Estimates for ideal, clean interfaces

compound, method, remark, work of separation W_sep [J/m^2]
TaGe₂(101̄1)/LaRh(001) interface, ML-estimated r2SCAN+rVV10, -, 2.68
PbClF(001)/LiCoO₂(101̄4) interface, ML-estimated r2SCAN+rVV10, -, 0.48
Os(101̄0)/Bi₂O₂Te(101) interface, ML-estimated r2SCAN+rVV10, this method failed a lab check: work of separation, 2.06
TiAlN₂(001) [rock salt (100)]/Ca₂SiO₄(100) interface, ML-estimated r2SCAN+rVV10, this method failed a lab check: work of separation, 1.09
Fm-3m YSe(100) on Cmcm Y3Ge4(001), ML-estimated r2SCAN+rVV10, -, 1.19
Ca₂Al₂O₅(010)/rhombohedral Ga₂O₃(011̄2) interface, ML-estimated r2SCAN+rVV10, -, 2.02
PdHg(110)/YSi(111) interface, ML-estimated r2SCAN+rVV10, -, 2.11
Pd(110)/V₂C(010) interface, ML-estimated r2SCAN+rVV10, -, 4.74
YCu₅(0001)/cubic C(100) interface, ML-estimated r2SCAN+rVV10, this method failed a lab check: work of separation, 3.48
ZrGe₂(010)/Cu₂ZnSnS₄(100) interface, ML-estimated r2SCAN+rVV10, this method failed a lab check: work of separation, 1.91
Pm-3n Nb3Au(100) on P63mc AlN(10-10), ML-estimated r2SCAN+rVV10, this method failed a lab check: work of separation, 3.27
CuAl₂(101)/NbAs(103) interface, ML-estimated r2SCAN+rVV10, -, 1.86
Fd-3m LiGa(111) on F-43m GaP(110), ML-estimated r2SCAN+rVV10, this method failed a lab check: work of separation, 1.01
P-3m1 Pr2O2Se(0001) on Fm-3m RbBr(100), ML-estimated r2SCAN+rVV10, -, 0.28
Rb₂HgO₂(001)/CoAl₂O₄(100) interface, ML-estimated r2SCAN+rVV10, -, 0.97
Zn₂SnO₄(010) [spinel (110)]/BAs(110) interface, ML-estimated r2SCAN+rVV10, -, 2.69